Crystal; Symmetry; Method; Electron-phonon resistivity at 300 K [μΩ·cm]
Mn3RhAu; Pm-3m; ML-PBEsol; 22.8
LaRh3Si2; Imma, orthorhombic; ML-r²SCAN; 18.4
Hf2SnN; Pm, monoclinic; ML-PBEsol; 19.1
Y3Co4Si12; Cmce, orthorhombic; ML-PBEsol; 55
Ni7Ge5Rh3N4; Cmcm, orthorhombic; ML-PBEsol; 53
BaMg3Ga; I4mm, tetragonal; ML-r²SCAN; 30.2
Pd8In2As; P4/mmm, tetragonal; ML-PBEsol; 12.4
SiGeBi3Sb2Te8; P63/mmc, hexagonal; ML-r²SCAN; 111
Ti2Ge2C3; P63/mmc; ML-r²SCAN; 26.4
ZnV2; Pnma; ML-r²SCAN; 79
Sc2Si; I4/mcm, tetragonal; ML-r²SCAN; 47
Y6Mg23C; Fm-3m; ML-r²SCAN; 85
V4CoIr3; I4/mmm, tetragonal; ML-PBEsol + spin-orbit coupling; 36.9
C3Sb5As; P-3, trigonal; ML-r²SCAN; 32.8
AgRh3; P-6m2, hexagonal; ML-r²SCAN; 10.0
Ta2RhPt6; C2/m, monoclinic; ML-r²SCAN; 33.5
Pt3Rh2In3; P-62m, hexagonal; ML-r²SCAN; 18.3
P3Ni6Ir2; Im-3m; ML-r²SCAN; 54
Ce3CSe2; Immm, orthorhombic; ML-PBEsol; 64
hafnium monosulfide; Fm-3m, cubic; ML-PBEsol + spin-orbit coupling; 30.5
Ce7Th14Ir9; F-43m; ML-r²SCAN; 220
BaSn; I4/mmm, tetragonal; ML-r²SCAN; 70
Ta3Te; Pm-3n, cubic; ML-PBEsol + spin-orbit coupling; 39.4
Hf2Fe2Si2C; C2/m, monoclinic; ML-r²SCAN; 41.2
Ti4GeSi4N; P63/mmc; ML-PBEsol; 38.2
RuPb5; P2/m; ML-PBEsol; 73
HfWGa; Pmmn, orthorhombic; ML-r²SCAN; 29.2
PAg2Al3; P6/mmm, hexagonal; ML-r²SCAN; 14.0
Cs3Ag4Br7Cl3; Pm-3; ML-PBEsol + spin-orbit coupling; 68
Mn4AlGe; Amm2, orthorhombic; ML-r²SCAN; 57
Zr3GeC; Cmcm; ML-r²SCAN; 32.2
MnCr2Te4; P2/c, monoclinic; ML-r²SCAN; 82